Machine-learning estimates, not calculations

1. Pm-3m Ba3SnO(110) on Cmcm InPO4(001): surrogate r²SCAN+rVV10 (remark: this method failed a lab check: work of separation) work of separation 2.5 J/m²